ML estimates for real and hypothetical materials:

When Ca3FeN3 (calcium iron nitride) (space group #63) is calculated with ML-r²SCAN, the phonon contribution to the Helmholtz free energy (T = 1000 K) is -245 meV atom⁻¹.

When Mg2NiN2 (space group I4/mmm) is calculated with ML-r²SCAN, the phonon contribution to the Helmholtz free energy (T = 1000 K) is -192 meV atom⁻¹.

We ran ML-r²SCAN+rVV10 on BeBiSe2I (space group #12) and found that its phonon contribution to the Helmholtz free energy (T = 1000 K) is -448 meV atom⁻¹.

We ran ML-r²SCAN on scandium(III) fluoride (ScF3) (space group #227) and found that its phonon contribution to the Helmholtz free energy (T = 1000 K) is -282 meV atom⁻¹.